Machine-learning estimates, not calculations

compound	space group	system	functional	remark	result
SiC	-	Co_Si-V_Si pair with charge 0, 3C	ML-predicted r2SCAN	-	diffusion barrier 4.35 eV
c-BN	-	In atom occupying a B site beside Fe replacing a B atom	ML-predicted HSE06	-	binding energy (positive if they attract) (Fe_B(+1) + In_B(0) → Fe_B–In_B(+1)) 0.35 eV
SiO2	-	0 state of interstitially diffusing Al, α-quartz	estimated r2SCAN	-	migration barrier 0.96 eV
silicon	-	Be_Si-W_Si pair	ML-HSE06	-	binding energy (positive if they attract) (between neutral defects) 3.64 eV
cubic BAs	F-43m	C on As's site next to F on As's site	estimated HSE06	-	pair binding energy (C_As(-1) + F_As(-1) → C_As–F_As(-2)) 0.17 eV
bulk 2H-WSe2	-	I at a Se site next to La substituting for W	ML-HSE06	shallow levels aren't counted	ε(0/-1) above the valence band maximum 0.64 eV
HfO2	Pca21	S on O's site next to Si on Hf's site	estimated HSE06	shallow levels aren't counted	+2/0 ionization level above the VBM 2.21 eV
zinc-blende InP	-	I substituting for P as a nearest neighbour of a single N atom replacing P	estimated HSE06	shallow levels aren't counted	+2/0 level relative to the VBM 1.18 eV
bixbyite In2O3	-	potassium atom occupying an indium site paired with an O_i interstitial	surrogate HSE06	-	binding energy, neutral complex from neutral partners 2.23 eV
zinc-blende ZnSe	F-43m	O on Se's site next to a vacancy of Se	surrogate HSE06	-	binding energy of the complex formed via O_Se(0) + v_Se(0) → O_Se–v_Se(0) 0.33 eV
2H-MoS2	P63/mmc	Ga on Mo's site next to W on Mo's site	ML-HSE06	shallow levels aren't counted	-2/-3 ionization level above the VBM 1.14 eV
cubic Y2O3	-	Se_O-Mn_i complex	ML-HSE06	-	binding energy, neutral complex from neutral partners 0.32 eV
germanium	-	one In atom in place of a host Ge atom with substitutional Be on the Ge site as its nearest neighbour	ML-estimated HSE06	-	E_B (neutral) 0.03 eV
wurtzite AlN	-	Co_i interstitial paired with a K interstitial	ML-estimated HSE06	shallow levels aren't counted	position of the +2/+1 level above the VBM 3.94 eV
θ-Al2O3	C2/m	extra, interstitial sodium atom beside a vacancy on the aluminum site	surrogate HSE06	-	charge-conserving binding energy for v_Al(0) + Na_i(+1) → v_Al–Na_i(+1) 1.11 eV
SrTiO3	I4/mcm	+4 state of interstitial W atoms, tetragonal	ML-HSE06	-	long-range migration barrier 2.43 eV
zinc-blende ZnTe	-	Se_Te-Cu_i complex	ML-HSE06	-	association energy for Se_Te(0) + Cu_i(-1) → Se_Te–Cu_i(-1) 0.28 eV
AlAs	F-43m	Sr interstitial, q = +2, zinc-blende	ML-estimated r2SCAN	-	migration barrier 1.66 eV
wurtzite GaN	-	potassium in an interstitial position neighboring vanadium in an interstitial position	ML-estimated HSE06 hybrid DFT	shallow levels aren't counted	(+1/0) thermodynamic transition level above the valence band edge 3.14 eV
bixbyite Sc2O3	-	one C atom in an interstitial position and the Be-on-Sc substitution on neighbouring sites	ML-predicted HSE06	-	binding energy (positive if they attract) (Be_Sc(-1) + C_i(+1) → Be_Sc–C_i(0)) 2.06 eV
monoclinic ZrO2	-	nearest-neighbour pair of the Al-on-Zr substitution and one N atom in an interstitial position	estimated HSE06	-	energy gain upon Al_Zr(-1) + N_i(-1) → Al_Zr–N_i(-2) 0.35 eV
InGaZnO4	P2/m	Sb on Ga's site next to interstitial vanadium (V, which isn't a vacancy), an ordered alloy	ML-predicted DFT-HSE06	shallow levels aren't counted	transition level above valence band (+4/+3) 1.83 eV
hafnon, HfSiO4	-	Mg substituting for Hf next to a Ni atom at an interstitial site	ML-HSE06	shallow levels aren't counted	thermodynamic charge transition level (0/-1) from the valence band 3.51 eV
Cu2O	Pn-3m	interstitial Co atom with charge +3, cuprite	ML-estimated r2SCAN	-	rate-limiting migration barrier 0.8 eV